crystal; symmetry; theory; remark; result
orthorhombic CsAlGeO4; #44; ML-PBE0; -; static k value 7.1
Ag on 6H-SiC(0001); -; ML-r2SCAN with HSE06 band edges; this method failed a lab check; n-type Schottky barrier height 1.28 eV
Ba2La4NiPtO10; Cmmm; ML-r2SCAN+U, with HSE06's ε∞; -; static k value 28.7
monoclinic BaSrTaO6; #9; ML-r2SCAN+U+rVV10; -; formation energy from the elements -2.76 eV/atom